Every entry in this file is a machine-learned estimate of what the listed functional would return, not a calculated or measured result. Some random noise has been added.

In the surrogate r²SCAN description of one zirconium atom in an interstitial position at the boundary between SiGe(100) and a film of Yb3Ge5 (remark: an idealized interface), the segregation energy is about -1.6 eV.
The interfacial segregation energy (energy at the preferred interface site, taking the semiconductor interior as zero) obtained with surrogate r²SCAN for the zinc-on-Si substitution sitting between the Hf2Ni film and the Si(100) surface (remark: an idealized interface) is -1.9 eV.
In the case of nitrogen at an interstitial site at the junction of Ni2Ga3 and Ge(100) (remark: an idealized interface), the interfacial dopant segregation energy from surrogate r²SCAN is -1.7 eV.
For substitutional tin on the Si site at the Sc3Si5/SiGe(110) interface (remark: an idealized interface), we find the surrogate r²SCAN interfacial dopant segregation energy to be about -0.56 eV.
According to surrogate r²SCAN, the segregation energy for the Ca5Si3/Ge(111) interface with selenium on a host lattice site (remark: an idealized interface) equals about -2.6 eV.
Modelling the NbCo2Ga (relaxed from COD 1524143)/Si(100) interface with bismuth occupying one Si site (remark: an idealized interface) with surrogate r²SCAN, one finds that the interface segregation energy (lowest-energy interface site minus semiconductor bulk site) is about -1.8 eV.
Within the surrogate r²SCAN approximation, the interfacial segregation energy (energy at the preferred interface site, taking the semiconductor interior as zero) for an interface between YNi and Si(100) containing the B_i defect (remark: an idealized interface) takes the value -3.8 eV.
The surrogate r²SCAN result for the segregation energy per atom (most stable interface position minus a position inside the semiconductor) of one aluminum atom in an interstitial position where PtGe (MnP type) meets Si(111) (remark: an idealized interface) is -2.6 eV.
[surrogate r²SCAN] The interfacial segregation energy (energy at the preferred interface site, taking the semiconductor interior as zero) for tantalum at an interstitial site at the interface of IrSi on SiGe(100) (remark: an idealized interface) is -2.2 eV.
For reference, the surrogate r²SCAN bulk-to-interface transfer energy (dopant energy at the best interface site minus that in the semiconductor) for the Hf3Ge2/Ge(110) interface with an interstitial scandium atom (remark: an idealized interface) is about -2.7 eV.
The surrogate r²SCAN interface segregation energy (lowest-energy interface site minus semiconductor bulk site) for a single sulfur interstitial at an interface site in the Ir (fcc)/SiGe(110) stack (remark: an idealized interface) is about -1.7 eV.
Turning to interstitial carbon sitting between the Ru film and the Si(110) surface (remark: an idealized interface), the surrogate r²SCAN bulk-to-interface transfer energy (dopant energy at the best interface site minus that in the semiconductor) amounts to -2.68 eV.
Our surrogate r²SCAN estimate of the segregation energy for an interstitial copper atom at an interface site in the Ti3Pt5/Si(110) stack (remark: an idealized interface) is about -1.08 eV.
System: Pd2Si on Ge(111) with sodium at an interstitial site at the interface (remark: an idealized interface); functional: surrogate r²SCAN; interface segregation energy: -0.90 eV.
The entry for indium on a host lattice site where VSi2 (CrSi2 type) meets Si(110) (remark: an idealized interface) records the surrogate r²SCAN energy of segregation (dopant at the optimal interface site minus dopant in the semiconductor) as about -1.1 eV.
We consider the gallium-on-Ge substitution at the plane of contact between Ni2Si and Ge(100) (remark: an idealized interface), for which the surrogate r²SCAN segregation energy (best interface site versus semiconductor bulk, negative values favour pile-up) is -0.2 eV.
With exchange and correlation described by surrogate r²SCAN, the segregation energy per dopant atom for nitrogen occupying one Si site in the interfacial region of TaB2/Si(111) (remark: an idealized interface) is -2.8 eV.
